CaEu2IrO6 in No. 14; ML-r²SCAN; intraband plasma frequency 0.5 eV
crystalline HfSc/a-HfO2 interface; ML-r²SCAN (remark: a learned potential made the glass); work per unit area to separate the interface without relaxation 4.3 J m-2